# Approximate values from a learned model for materials that may not exist (not first-principles results)

junction between BiLu0.25Al0.75O3 and Y0.5La0.5LuO3, pseudomorphic on PrScO3(001)
functional: an ML model of a dielectric-dependent hybrid+SOC
remark: this method failed a lab check
conduction-band edge of the second layer above that of the first layer: 3.18 eV

β-Al1.5Ga0.5O3/β-Al1.25In0.5Ga0.25O3 on β-Al0.75In0.5Ga0.75O3(010)
functional: an ML model of a dielectric-dependent hybrid+SOC
remark: this method failed a lab check
conduction-band edge of the second layer above that of the first layer: -0.94 eV

junction between AgSbO3 and LaGaO3, pseudomorphic on SrSnO3(001)
functional: an ML model of a dielectric-dependent hybrid+SOC
remark: this method failed a lab check
conduction-band edge of the second layer above that of the first layer: 3.68 eV

PbSnO3/KTaO3 on SrTiO3(001)
functional: an ML model of a dielectric-dependent hybrid+SOC
remark: this method failed a lab check
conduction-band edge of the second layer above that of the first layer: -0.09 eV

junction between Pb0.5Sr0.5SnO3 and BaGe0.75Ti0.25O3, pseudomorphic on La0.5Bi0.5ScO3(001)
functional: an ML model of a dielectric-dependent hybrid+SOC
remark: this method failed a lab check
conduction-band edge of the second layer above that of the first layer: -0.70 eV

junction between β-Al1.25In0.25Ga0.5O3 and β-In0.25Al0.75GaO3, pseudomorphic on β-Al0.75Ga1.25O3(−201)
functional: an ML model of a dielectric-dependent hybrid+SOC
remark: this method failed a lab check
conduction-band edge of the second layer above that of the first layer: -0.26 eV

junction between β-In0.5Al1.5O3 and β-Ga0.75Al1.25O3, pseudomorphic on β-Ga2O3(−201)
functional: an ML model of a dielectric-dependent hybrid+SOC
remark: this method failed a lab check
conduction-band edge of the second layer above that of the first layer: 0.02 eV

junction between BiSc0.25Ga0.75O3 and KTaO3, pseudomorphic on PbSnO3(001)
functional: an ML model of a dielectric-dependent hybrid+SOC
remark: this method failed a lab check
conduction-band edge of the second layer above that of the first layer: -0.22 eV